Machine-learning estimates, not calculations

| formula | case | method | migration barrier [eV] |
|---|---|---|---|
| bixbyite Sc2O3 | vacancy-mediated Ag diffusion on the Sc sublattice, 4- charge state | ML-r²SCAN | 2.32 |